Estimated by a model fitted to DFT

formula; method; remark; work of separation [J/m²]
I4/m Nb5Se4(100) on Pm-3m VTc(110); surrogate r²SCAN+rVV10; -; 1.9
Hf(10-10) on top of MgTiO3(01-12); surrogate r²SCAN+rVV10; this method failed a lab check: work of separation; 2.6
RuIn3(101) on top of GeS(001); surrogate r²SCAN+rVV10; -; 1.2
Tl(0001)/TaSi2(0001); surrogate r²SCAN+rVV10; this method has passed no lab check, and failed one on pairs that react; 1.5